Surrogate-model predictions

compound, functional, remark, work of separation [J/m²]
SnF4(001) on top of cubic CuI(100), ML-predicted r2SCAN+rVV10, -, 0.3
CoPt(001) on top of ZnO(10-10), ML-predicted r2SCAN+rVV10, this method failed a lab check: work of separation, 2